Surrogate-model predictions

α-Al2O3, Si at an Al site next to an extra, interstitial Be atom / estimated HSE06 / association energy for Si_Al(-3) + Be_i(0) → Si_Al–Be_i(-3): 2.13 eV
wurtzite GaN (space group P63mc), complex of Be replacing a Ga atom and a N_i interstitial / surrogate HSE06 / pair binding energy (Be_Ga(0) + N_i(+1) → Be_Ga–N_i(+1)): 2.21 eV
SiGe, ordered as zinc blende (the real alloy is random), complex of magnesium on the germanium site and a Cu_i interstitial / estimated HSE06 / binding energy for all-neutral constituents: 1.7 eV
alpha-SnO (space group P4/nmm), substitutional Zr on the Sn site and substitutional Y on the Sn site on neighbouring sites / estimated HSE06 / energy lowering upon pairing, Y_Sn(+1) + Zr_Sn(0) → Y_Sn–Zr_Sn(+1): 0.02 eV
cubic diamond (C), complex of Na replacing a C atom and interstitial H / estimated HSE06 (remark: shallow levels aren't counted) / transition level above valence band (-1/-2): 3.18 eV
HfZrO4 (space group Pc), complex of a S_O substitution and Y in place of one Hf atom, an ordered alloy / ML-HSE06 / binding energy (positive if they attract) (S_O(0) + Y_Hf(-1) → S_O–Y_Hf(-1)): 0.07 eV
rock-salt MgO, Be_i-Cu_i complex / ML-estimated HSE06 / complex binding energy, Be_i(0) + Cu_i(+1) → Be_i–Cu_i(+1): 1.26 eV
2H-WSe2, Sr_W-Zr_W pair / surrogate HSE06 (remark: shallow levels aren't counted) / transition level for -1/-2 relative to the VBM: 0.88 eV